Calculated results with some random noise added

{"formula": "diamond cubic Si", "sg": "Fd-3m", "case": "As on Si's site next to P on Si's site", "xc": "approximate HSE06", "transition level above valence band (+1/0) [eV]": 0.72}
{"formula": "beta-Si3N4", "case": "Ge_Si-V_N pair", "xc": "approximate HSE06", "transition level above valence band (0/-1) [eV]": 3.09}
{"formula": "monoclinic HfO2", "sg": "P21/c", "case": "nearest-neighbor pair of substitutional Si on the Hf sublattice and In at a Hf site", "xc": "approximate HSE06", "transition level above valence band (0/-1) [eV]": 0.95}
{"formula": "baddeleyite (ZrO2)", "case": "Ba atom occupying a Zr site", "xc": "approximate HSE06", "remark": "the host may rearrange around Ba_Zr(+1); a lower state of Ba_Zr(+1) may be missing; the host may rearrange around Ba_Zr(0)", "+1/0 level, VBM-referenced [eV]": 0.67}